Estimated by a model fitted to DFT

Calculations on Au migration by the interstitial mechanism in CaF2 [Fm-3m] (fluorite-type, charge +1) with estimated DFT-r2SCAN yield a migration barrier of 1.22 eV.

Calculations on diffusion of interstitial ruthenium in rhombohedral Al2O3 [R-3c, no. 167] (corundum, net charge +4) with ML-predicted DFT-HSE06 yield a migration barrier of 4.53 eV.

With ML-estimated DFT-r2SCAN, we obtain for diffusion of interstitial lanthanum in cubic GaP [F-43m, no. 216] (zinc-blende, triply positive) a migration barrier of 1.39 eV.

Calculations on diffusion of interstitial calcium in cubic Cu2O [Pn-3m, no. 224] (cuprite, doubly positive) with ML-predicted DFT-r2SCAN yield a migration barrier of 0.29 eV.

With surrogate DFT-HSE06, we obtain for diffusion of interstitial chlorine in hexagonal MoS2 [P6_3/mmc, no. 194] (bulk 2H, singly positive) a migration barrier of 0.77 eV.

With ML-estimated DFT-r2SCAN, we obtain for diffusion of interstitial nitrogen in tetragonal ZrO2 [P4_2/nmc, no. 137] (tetragonal, singly negative) a migration barrier of 1.11 eV.

Calculations on W migration by the vacancy mechanism in CdTe [F-43m] (zinc-blende, on Cd's site, paired with a vacancy of Cd, charge -1) with ML-estimated DFT-HSE06 yield a migration barrier of 1.72 eV.

With surrogate DFT-r2SCAN, we obtain for H migration by the interstitial mechanism in GaN [P63mc] (wurtzite, charge -1) a migration barrier of 1.65 eV.

With surrogate DFT-r2SCAN, we obtain for diffusion of interstitial tin in hexagonal SiC [P6_3mc, no. 186] (4H, net charge +4) a migration barrier of 3.5 eV.

Calculations on diffusion of interstitial manganese in orthorhombic Si2N2O [Cmc2_1, no. 36] (orthorhombic, triply positive) with ML-estimated DFT-r2SCAN yield a migration barrier of 0.65 eV.

With ML-estimated DFT-HSE06, we obtain for diffusion of interstitial gold in tetragonal TiO2 [I4_1/amd, no. 141] (anatase, doubly positive) a migration barrier of 1.44 eV.

With ML-predicted DFT-HSE06, we obtain for oxygen-vacancy-assisted migration of oxygen-site nitrogen in trigonal SiO2 [P3_221, no. 154] (α-quartz, triply positive) a migration barrier of 3.52 eV.

With estimated DFT-HSE06, we obtain for In migration by the interstitial mechanism in HfO2 [P21/c] (monoclinic, charge +1) a migration barrier of 2.17 eV.

Calculations on diffusion of interstitial zirconium in cubic ZnS [F-43m, no. 216] (zinc-blende, doubly positive) with ML-predicted DFT-r2SCAN yield a migration barrier of 1.35 eV.

With ML-estimated DFT-HSE06, we obtain for arsenic-vacancy-assisted migration of arsenic-site chlorine in cubic GaAs [F-43m, no. 216] (zinc-blende, singly positive) a migration barrier of 2.59 eV.

With estimated DFT-r2SCAN, we obtain for diffusion of interstitial chromium in hexagonal BeO [P6_3mc, no. 186] (wurtzite, net charge 0) a migration barrier of 1.44 eV.

With ML-predicted DFT-r2SCAN, we obtain for diffusion of interstitial barium in rhombohedral LaAlO3 [R-3c, no. 167] (rhombohedral, doubly positive) a migration barrier of 1.64 eV.

With estimated DFT-r2SCAN, we obtain for titanium-vacancy-assisted migration of titanium-site bromine in cubic TiN [Fm-3m, no. 225] (rock-salt) a migration barrier of 3.81 eV.

With surrogate DFT-r2SCAN, we obtain for diffusion of interstitial beryllium in tetragonal ZrSiO4 [I4_1/amd, no. 141] (zircon-type, doubly positive) a migration barrier of 0.38 eV.

With estimated DFT-HSE06, we obtain for diffusion of interstitial nitrogen in tetragonal SnO [P4/nmm, no. 129] (tetragonal, singly positive) a migration barrier of 1.37 eV.

With ML-predicted DFT-HSE06, we obtain for oxygen-vacancy-assisted migration of oxygen-site fluorine in cubic Sc2O3 [Ia-3, no. 206] (bixbyite, triply positive) a migration barrier of 1.07 eV.

Calculations on zinc-vacancy-assisted migration of zinc-site lanthanum in cubic ZnTe [F-43m, no. 216] (zinc-blende, singly negative) with ML-estimated DFT-HSE06 yield a migration barrier of 1.65 eV.

Calculations on gallium-vacancy-assisted migration of gallium-site cadmium in cubic GaSb [F-43m, no. 216] (zinc-blende, doubly positive) with surrogate DFT-r2SCAN yield a migration barrier of 1.64 eV.

With ML-estimated DFT-HSE06, we obtain for diffusion of interstitial sulfur in tetragonal GeO2 [P4_2/mnm, no. 136] (rutile, net charge +4) a migration barrier of 2.24 eV.